Si$_{0.6875}$Ge$_{0.1875}$Sn$_{0.125}$/Al$_{0.3125}$Ga$_{0.6875}$As heterojunction (substrate: Si$_{0.75}$Ge$_{0.25}$(001))
functional: ML-HSE06+SOC
remark: this method failed a lab check
conduction-band offset (Al$_{0.3125}$Ga$_{0.6875}$As minus Si$_{0.6875}$Ge$_{0.1875}$Sn$_{0.125}$): 0.38 eV

AlV$_{6}$Sn$_{6}$ [P6/mmm]
functional: ML-r2SCAN
plasma frequency ω$_{p}$: 2.18 eV

Ag3TaO4 [C2/c]
functional: ML-r2SCAN
shear modulus of elasticity: 15.7 GPa

MgBe$_{2}$ZnS$_{4}$ [Fm$\bar{3}$m]
functional: ML-r2SCAN+rVV10
predicted bandgap energy: 2.07 eV

a-Ti0.64Al0.21Ca0.15O1.31N0.29
functional: ML-r2SCAN
remark: a learned potential made the glass
static dielectric constant: 22.6

Rb$_{2}$HgS$_{2}$ [I4/mmm], (001) facet, from the bulk band edges
functional: ML-HSE06
ionization potential: 4.16 eV

SbAuSe2 [Pmn21]
functional: ML-HSE06
high-frequency dielectric constant ε$_{∞}$: 12.5

C [P6$_{3}$/mmc], Cu as a dilute alloying solute
functional: ML-r2SCAN+rVV10
solution energy E$_{sol}$ (elemental solute reference): 6.87 eV

ZnSi$_{9}$ [R3m]
functional: ML-DD-r2SCANH with spin-orbit coupling
predicted bandgap energy: 0.81 eV

Al$_{4}$As$_{3}$Sb [Pmm2], As-on-Al antisite, under the most favorable growth conditions for the defect
functional: ML-r2SCAN+rVV10 with HSE06 band edges
remark: further charges may be stable
defect formation enthalpy with the Fermi energy at midgap: 2.35 eV

NaTlRhTi$_{2}$O$_{3}$(PO$_{4}$)$_{3}$ [Pmn2$_{1}$]
functional: ML-r2SCAN+U
incompressibility: 109 GPa

Bi [R$\bar{3}$m], Ti as a dilute alloying solute
functional: ML-r2SCAN+rVV10
solution energy E$_{sol}$ (elemental solute reference): 1.36 eV

Ti$_{2}$Ga$_{3}$–O-terminated diamond(111) interface
functional: ML-r2SCAN
interfacial energy: -5.42 J/m^2

Pd$_{2}$HfO$_{6}$ [P$\bar{3}$1m]
functional: ML-r2SCAN
isotopically pure average lattice thermal conductivity at room temperature (r2SCAN, BTE): 25.2 W/m-K

a-SiO$_{2}$/a-HfO$_{2}$ heterostructure with a ternary oxide interlayer of 75 cation% Be and 25 cation% Sr
functional: ML-r2SCAN
remark: a learned potential made the glass; this method failed a lab check; the HfO2 is largely crystalline
ΔVt: -0.315 V

MoCo$_{2}$B$_{2}$ [Cmmm], (041) facet
functional: ML-r2SCAN
E$_{vac}$ − E$_{F}$: 4.82 eV